Surrogate-model predictions

Ni(111)/rutile-type IrO2(101) stack by surrogate r2SCAN+rVV10 (remark: this method has passed no lab check, and failed one on pairs that react) => interfacial work of separation 3.09 J m-2
Pm-3m SmRh(100) on Ia-3 AgSbF6(100) by surrogate r2SCAN+rVV10 (remark: this method failed a lab check: work of separation) => interfacial work of separation 4.76 J m-2
LiTl(111) deposited on Mg(0001) by surrogate r2SCAN+rVV10 => interfacial work of separation 1.15 J m-2
Sm(0001) deposited on hexagonal MoTe2(0001) by surrogate r2SCAN+rVV10 (remark: this method failed a lab check: work of separation) => interfacial work of separation 1.68 J m-2
SrZn2P2(0001) deposited on OsSi(100) by surrogate r2SCAN+rVV10 => interfacial work of separation 2.3 J m-2
MgI2(0001) deposited on MgO(100) by surrogate r2SCAN+rVV10 => interfacial work of separation 0.25 J m-2
rhombohedral BaTiO3(11-20) deposited on CuGaSe2(101) by surrogate r2SCAN+rVV10 => interfacial work of separation 0.71 J m-2
Mo2GaC(10-10) deposited on Ba2PbO4(110) by surrogate r2SCAN+rVV10 (remark: this method failed a lab check: work of separation) => interfacial work of separation 1.85 J m-2